Machine-learning estimates for possibly hypothetical materials (not simulated directly).

We ran ML-DFT-PBEsol on Sc4AsSe3 in Cmmm, No. 65 and found that its shear modulus is 52 GPa. We ran ML-DFT-r2SCAN on CoB2Sn6 in Pbca, No. 61 and found that its shear modulus is 42.2 GPa.